A fitted model's guesses for real and hypothetical materials (not calculations).

At the ML-r2SCAN+rVV10 level, S7 Ti1 W1 Zr1 [P$\bar{1}$, triclinic] shows a lower limit of lattice thermal conductivity of 0.607 W/(m·K). According to ML-r2SCAN, H16 N4 O7 P2 [C2/c, monoclinic] has a lower limit of lattice thermal conductivity of 1.36 W/(m·K).